compound	space group	method	estimated least direct gap [eV]
Al4I7	C2/c	ML-r2SCAN+rVV10	2.66
Cu2SiS3	C2, monoclinic	ML-HSE06	2.47
BaTaMnB3N6	P-1	ML-r2SCAN	1.15
Ra9Hg2Se9	Cmcm	ML-r2SCAN+rVV10	1.69
BaGeV2O8	C2/m	ML-r2SCAN	3.68
Co2MnZrO4	I-42m	ML-r2SCAN+U	1.57
GeP2Se4	Fd-3m	ML-HSE06	1.27
C10H10ClAsO4	P2_1/m, monoclinic	ML-r2SCAN+rVV10	3.54
Li2WO4·H2O	Ama2	ML-r2SCAN	5.30
Fr2RbNbTe4	I-42m, tetragonal	ML-HSE06	1.85
BaCa8Fe7C16O48	P-1, triclinic	ML-GW (G0W0 from r2SCAN)	4.04
Rb5Al5H12F8	P2/m, monoclinic	ML-HSE06	5.70